Surrogate-model predictions

Calculations on P63/mmc BaNiO3(10-10) on Cmc21 Zn2PN3(100) with ML-r²SCAN+rVV10 yield a work of separation (WoS) of 0.96 J m⁻².
Calculations on the In (101)/MoSi2 (101) interface with ML-r²SCAN+rVV10 (remark: this method has passed no lab check, and failed one on pairs that react) yield an interfacial cleavage energy of 1.7 J m⁻².
With ML-r²SCAN+rVV10, we obtain for cubic ZnAl2O4 (100)/cubic LiCl (100) a work of separation (WoS) of 0.91 J m⁻².
With ML-r²SCAN+rVV10, we obtain for rhombohedral Ti8C5 (0001)/face-centered cubic Pb (111) a work of separation (WoS) of 2.68 J m⁻².
Calculations on tetragonal Sr2TiO4 (001)/cubic Si (111) with ML-r²SCAN+rVV10 yield a work of separation (WoS) of 1.57 J m⁻².
With ML-r²SCAN+rVV10, we obtain for TiAl(101) on SnO2(101) (rutile structure) (remark: this method failed a lab check: a work of adhesion's change between two substrates) an interfacial cleavage energy of 4.56 J m⁻².
With ML-r²SCAN+rVV10, we obtain for tetragonal Sn (101)/rhombohedral Bi (0001) a work of separation (WoS) of 0.56 J m⁻².
Calculations on corundum-type Cr2O3 (0001)/trigonal CaCd2P2 (0001) with ML-r²SCAN+rVV10 yield a work of separation (WoS) of 1.33 J m⁻².
With ML-r²SCAN+rVV10, we obtain for orthorhombic Pd2B (010)/monoclinic TaSb2 (001) a work of separation (WoS) of 2.89 J m⁻².
Calculations on Fd-3m Bi2Ru2O7(100) on Pm-3m TmIn3(100) with ML-r²SCAN+rVV10 yield a work of separation (WoS) of 3.41 J m⁻².
Calculations on hexagonal Zr3Al3C5 (0001)/cubic CdSe (110) with ML-r²SCAN+rVV10 (remark: this method failed a lab check: work of separation) yield a work of separation (WoS) of 1.29 J m⁻².
With ML-r²SCAN+rVV10, we obtain for cubic TiRu (110)/orthorhombic V2C (110) a work of separation (WoS) of 4.55 J m⁻².
Calculations on Cmcm HfSi2(010) on Pnnm FeSe2(001) with ML-r²SCAN+rVV10 (remark: this method failed a lab check: work of separation) yield a work of separation (WoS) of 2.79 J m⁻².
Calculations on NaCl-type HgPo (110)/orthorhombic Nb3B4 (001) with ML-r²SCAN+rVV10 yield a work of separation (WoS) of 2.77 J m⁻².
Calculations on monoclinic PbTi3O7 (001)/trigonal SrSb2O6 (10-11) with ML-r²SCAN+rVV10 yield a work of separation (WoS) of 0.92 J m⁻².
Calculations on tetragonal MgF2 (100)/monoclinic HgCdO2 (11-1) with ML-r²SCAN+rVV10 yield a work of separation (WoS) of 0.56 J m⁻².